Machine-learning estimates, not calculations

At the ML-r2SCAN+rVV10 level, a C49 ZrSi2(001)/D03 LaMg3(100) junction shows a work of interfacial separation of 2 J m-2.
At the ML-r2SCAN+rVV10 level, I41/amd Mo2N(101) on P63/mmc BN(0001) (remark: this method failed a lab check: work of separation) shows a work of interfacial separation of 0.8 J m-2.